Properties predicted by machine learning

BL KC₂F₃O₃ was studied in ML-r²SCAN+rVV10 (remark: this method failed a lab check), where its work of separation equals 0.167 J m-2. BL AgTe was studied in ML-r²SCAN+rVV10 (remark: this method failed a lab check), where its work of separation equals 0.366 J m-2. bilayer TaTcHf4 was studied in ML-r²SCAN+rVV10 (remark: this method failed a lab check), where its work of separation equals 0.399 J m-2. Within ML-r²SCAN+rVV10, BL SrB₂Se₆ (remark: this method failed a lab check) is found to have a work of separation of 0.353 J m-2. BL Nb₂Se₆I was studied in ML-r²SCAN+rVV10 (remark: this method failed a lab check), where its work of separation equals 0.294 J m-2. Within ML-r²SCAN+rVV10, BL RaSbSe₂F (remark: this method failed a lab check) is found to have a work of separation of 0.330 J m-2. Within ML-r²SCAN+rVV10, BL CrSbS₄ (remark: this method failed a lab check) is found to have a work of separation of 0.272 J m-2. bilayer Sb2Se2S was studied in ML-r²SCAN+rVV10 (remark: this method failed a lab check), where its work of separation equals 0.297 J m-2. Within ML-r²SCAN+rVV10, BL CuSiTe₃ (remark: this method failed a lab check) is found to have a work of separation of 0.310 J m-2. bilayer KSiSe3 was studied in ML-r²SCAN+rVV10 (remark: this method failed a lab check), where its work of separation equals 0.252 J m-2. Within ML-r²SCAN+rVV10, BL LaSe₃ (remark: this method failed a lab check) is found to have a work of separation of 0.343 J m-2. BL AgGaAs₂Se₆ was studied in ML-r²SCAN+rVV10 (remark: this method failed a lab check), where its work of separation equals 0.278 J m-2. BL TeAgP₂S₆ was studied in ML-r²SCAN+rVV10 (remark: this method failed a lab check), where its work of separation equals 0.251 J m-2. BL NbO₂I was studied in ML-r²SCAN+rVV10 (remark: this method failed a lab check), where its work of separation equals 0.267 J m-2. BL NbMn₂TeSe was studied in ML-r²SCAN+rVV10 (remark: this method failed a lab check), where its work of separation equals 0.360 J m-2. bilayer Th2PSe2 was studied in ML-r²SCAN+rVV10 (remark: this method failed a lab check), where its work of separation equals 0.289 J m-2. Within ML-r²SCAN+rVV10, BL NiTl₂Te₄ (remark: this method failed a lab check) is found to have a work of separation of 0.415 J m-2. Within ML-r²SCAN+rVV10, BL SbI₂ (remark: this method failed a lab check) is found to have a work of separation of 0.208 J m-2. Within ML-r²SCAN+rVV10, BL SrHCl (remark: this method failed a lab check) is found to have a work of separation of 0.374 J m-2. BL RhNiCl₄ was studied in ML-r²SCAN+rVV10 (remark: this method failed a lab check), where its work of separation equals 0.234 J m-2. Within ML-r²SCAN+rVV10, BL Ta₃TeCl₇ (remark: this method failed a lab check) is found to have a work of separation of 0.242 J m-2. BL Ga₂Pb₂O₅(OH)₄ was studied in ML-r²SCAN+rVV10 (remark: this method failed a lab check), where its work of separation equals 0.575 J m-2. Within ML-r²SCAN+rVV10, BL TaPd₂Te₃ (remark: this method failed a lab check) is found to have a work of separation of 0.367 J m-2. BL SnSeS was studied in ML-r²SCAN+rVV10 (remark: this method failed a lab check), where its work of separation equals 0.250 J m-2.